Machine-learning estimates.

Q: What does ML-r²SCAN+rVV10 give for a Cu(001) coating on rock salt-structured BaO(001) (remark: this method failed a lab check)?
A: The W<sub>ad</sub> (capped at 2γ_metal) is 0.88 J m⁻².

Task: estimate the ML-DFT (r2SCAN) result for Dy<sub>3</sub>CoNiS<sub>7</sub> (P6<sub>3</sub>) (remark: 4f levels left out).
Answer: predicted derivative of the band gap with respect to ln V 2.57 eV

Task: estimate the ML-DFT (r2SCAN) result for Sc<sub>7</sub>ReSi<sub>14</sub> (Pmm2).
Answer: reflectance at 650 nm 54.4 %

Q: What does ML-DFT (r2SCAN) give for Fe<sub>3</sub>CoPt (C2/m)?
A: The v<sub>F</sub>,rms is 5.09 ×10⁵ m/s.

Task: estimate the ML-DFT (r2SCAN) result for CrNi<sub>5</sub>Co<sub>6</sub> (Immm).
Answer: electron spin polarisation at ε<sub>F</sub> -64 %

Q: What does ML-r²SCAN+U+rVV10 give for ZnBr<sub>2</sub> (zinc bromide) (R-3m)?
A: The vibrational free energy at 200 K is -13.1 meV/atom.

Q: What does ML-r²SCAN+rVV10 give for In<sub>2</sub>Te<sub>2</sub>S (Cc) (for T = 300 K)?
A: The median group velocity of heat-carrying phonons is 1.42 km/s.

Q: What does ML-r²SCAN and HSE06 give for Ni(IO<sub>3</sub>)<sub>2</sub> (nickel iodate) (P2<sub>1</sub>)?
A: The sub-bandgap reflectance is 0.105.